- amorphous Te75Sn25 oxide: ML-r2SCAN (remark: a learned potential made the glass) εs 18.5
- amorphous Ge50Se28Te22: ML-r2SCAN (remark: a learned potential made the glass) εs 26.0